Estimates, from a fitted model

Columns: ML-estimated formation enthalpy [eV/atom]; ML-estimated bulk modulus B [GPa]; ML-estimated highest phonon frequency [cm⁻¹]; ML-estimated thermal conductivity λ [W/(m K)]
SbB₄ | -0.01, 139, 1056, 63
Mg₃As₂O₆ | -2.35, 70, 819, 3.87
tricobalt phosphide (Co₃P) | -0.40, 196, 433, 3.55
intermetallic MgNi₅ | -0.12, 150, 339, 56
FeAsH₆O₇ | -1.21, 48.4, 2828, 2.28
Cs₂RbInBr₆ (cesium rubidium indium bromide) | -1.72, 13.1, 204, 0.426
ClBr | -0.12, 7.5, 414, 1.24
KGaV₄Se₁₂ (potassium gallium vanadium selenide) | -0.75, 27.0, 371, 1.12
Re₃Ge (rhenium germanide) | 0.06, 298, 235, 12.7
Gd₂Fe₆Si₃O₁₄F₈ | -2.76, 130, 1019, 3.31
Se₂Te | -0.03, 19.2, 212, 1.59
SrH₈S₄Br₂ | -0.63, 13.2, 2609, 1.03
LaFeO₂.₈₉₂Se₀.₁ (R3̄c) | -2.78, 154, 664, 3.88
Bi₂Ge₄S₇ | -0.41, 30.3, 368, 1.09
BaZrFe₂P₂O₁₀ | -2.75, 89, 1127, 2.06
rubidium monophosphide (RbP) | -0.50, 18.9, 430, 1.19
Cu₃O (copper oxide) | -0.35, 110, 529, 2.63
intermetallic TiPt₂Sn | -0.77, 178, 189, 7.6
Bi₂O₄Sr | -1.82, 26.5, 640, 1.76
AgCo(GeO₃)₂ | -1.53, 113, 849, 2.58
ScSe₃Ge (R3̄) | -1.12, 40.1, 359, 2.89
intermetallic Ta₃Ni₂ | -0.22, 226, 319, 12.4
AgTe₂Yb | -0.98, 48.1, 140, 0.80
Eu₀.₈₉Mg₀.₁₁O (europium magnesium oxide) (Fm3̄m) | -3.13, 108, 322, 2.13